Task: estimate the ML-r2SCAN+rVV10 with HSE06 band edges result for an YP(100) contact on NaCl(100) (remark: this method failed a lab check).
Answer: electron barrier height 2.35 eV

Task: estimate the ML-r2SCAN+rVV10 with HSE06 band edges result for a ThTe(110) contact on Bi₂Se₃(0001) (remark: this method failed a lab check).
Answer: electron barrier height -0.79 eV

Task: estimate the ML-r2SCAN+rVV10 with HSE06 band edges result for a HoAs(100) contact on GaF₃(0001) (remark: this method failed a lab check; 4f levels left out).
Answer: electron barrier height 1.25 eV

Q: What does ML-r2SCAN+rVV10 with HSE06 band edges give for a CuS₂(110) contact on MgTe(101̄0) (remark: this method failed a lab check)?
A: The electron barrier height is 2.31 eV.

Q: What does ML-r2SCAN+rVV10 with HSE06 band edges give for an Al(100) contact on FeSe₂(010) (remark: this method failed a lab check)?
A: The electron barrier height is 1.23 eV.

Task: estimate the ML-r2SCAN+rVV10 with HSE06 band edges result for a MoP(0001) contact on Y₂SiO₅(101̄) (remark: this method failed a lab check).
Answer: electron barrier height 2.06 eV

Q: What does ML-r2SCAN+rVV10 with HSE06 band edges give for an Al(100) contact on SnO₂(110) (remark: this method failed a lab check)?
A: The electron barrier height is -0.46 eV.

Q: What does ML-r2SCAN+rVV10 with HSE06 band edges give for a TaAs(001) contact on BaTiF₆(112̄0) (remark: this method failed a lab check)?
A: The electron barrier height is 0.52 eV.

Q: What does ML-r2SCAN+rVV10 with HSE06 band edges give for a NiGe(001) contact on RuAl₂(001) (remark: this method failed a lab check)?
A: The electron barrier height is 0.75 eV.

Task: estimate the ML-r2SCAN+rVV10 with HSE06 band edges result for an YGe(010) contact on NiBr₂(0001) (remark: this method failed a lab check).
Answer: electron barrier height 1.07 eV

Q: What does ML-r2SCAN+rVV10 with HSE06 band edges give for a ZrSi₂(010) contact on Y₂SiO₅(201̄), fit 3 (remark: this method failed a lab check)?
A: The electron barrier height is 1.74 eV.

Task: estimate the ML-r2SCAN+rVV10 with HSE06 band edges result for a Pd₃S(001) contact on tetragonal ZrO₂(100) (remark: this method failed a lab check).
Answer: electron barrier height 2.42 eV

Task: estimate the ML-r2SCAN+rVV10 with HSE06 band edges result for a Pd₂B(101) contact on Ba₂NF(0001) (remark: this method failed a lab check).
Answer: electron barrier height 1.64 eV

Q: What does ML-r2SCAN+rVV10 with HSE06 band edges give for a PtSe₂(0001) contact on 4H SiC(101̄0) (remark: this method failed a lab check)?
A: The electron barrier height is 1.62 eV.

Task: estimate the ML-r2SCAN+rVV10 with HSE06 band edges result for C2/m NbAs2(10-1) on Pnma Sb2S3(101), fit 2 (remark: this method failed a lab check).
Answer: electron barrier height 0.61 eV

Q: What does ML-r2SCAN+rVV10 with HSE06 band edges give for Fdd2 Y3Ge5(011) on F-43m NbFeSb(100) (remark: this method failed a lab check)?
A: The electron barrier height is 0.44 eV.